Within ML-DFT-HSE06, C18H12MnN2O4 (P-1) is found to have an estimated Eg of 2.54 eV. Within ML-DFT-r2SCAN, V3MoS6 (R32) is found to have an estimated Eg of 0.00 eV. Within ML-DFT-r2SCAN, Ti2Pd3Pt3(001) surface (Pmmn) is found to have a vacuum work function of 4.84 eV. MgSnSb2 (I-42d) was studied in ML-r2SCAN, quasi-harmonic to first order, where its average linear CTE at 300 K (r2SCAN) equals 5.2 10⁻⁶/K. Within ML-DFT-r2SCAN, a film of crystalline Al3Re on amorphous alumina (remark: a learned potential made the glass; this method failed a lab check) is found to have a gate electrode EWF of 3.72 eV. Within ML-HSEsol, Li2HgSe2 (P-4m2) is found to have a formation energy per atom of -0.93 eV atom⁻¹. Within ML-r2SCAN+rVV10, glassy N43Si57 (density 2.380 g/cm³) (remark: a learned potential made the glass) is found to have a Young's modulus of 155 GPa. Zr6FeAg2(11-20) surface (P-62m) was studied in ML-r2SCAN+rVV10, where its surface energy σ equals 1.77 J/m2. a film of Nb3La on amorphous silica was studied in ML-DFT-r2SCAN (remark: a learned potential made the glass; this method failed a lab check), where its gate electrode EWF equals 3.21 eV. Within ML-r2SCAN+U, Mn16GeSi15O48 (P1) is found to have a shear elastic modulus of 45.2 GPa. A sulfur vacancy (VS) in PdGa2S4 (P2/c) was studied in ML-DFT-HSE06 (remark: further charges may be stable), where its (+/0) donor level above the valence band equals 0.47 eV. Within ML-DFT-r2SCAN, Dy3LaZn4 (P4/mmm) (remark: 4f levels left out) is found to have an estimated Eg of 0.00 eV.